A fitted model's guesses for possibly hypothetical materials:

With ML-HSE06, we obtain for Mg3SeS2 in Cc an ion-clamped dielectric constant of 3.91.
Calculations on MgZnGe2As4 in I-4 with ML-r2SCAN, quasi-harmonic to first order yield an average linear CTE at 300 K (r2SCAN) of 6.5 ppm/°C.
With ML-r2SCAN+rVV10, we obtain for LaEr$_{3}$S$_{6}$ in #12 a hole mass of 0.80 mₑ.
Calculations on non-crystalline Co$_{65}$Nb$_{13}$Fe$_{11}$B$_{11}$ (at.%) with ML-r2SCAN (remark: a learned potential made the glass) yield a formation energy of 0.03 eV per atom.
With ML-r2SCAN, we obtain for full-Heusler YPd$_{2}$Bi a bulk resistivity at room temperature of 51 micro-ohm cm.
Calculations on RbTaOBr$_{2}$Cl$_{2}$ in #5 with ML-r2SCAN+rVV10 yield a predicted E$_{gap}$ of 2.74 eV.
With ML-r2SCAN+rVV10, we obtain for the (10$\bar{1}$1) surface of Zr$_{3}$SiN$_{2}$ in #194 a specific surface energy of 2.02 J/m2.
Calculations on the (110) surface of Na$_{3}$OF in #221 with ML-r2SCAN yield a specific surface energy of 0.57 J/m2.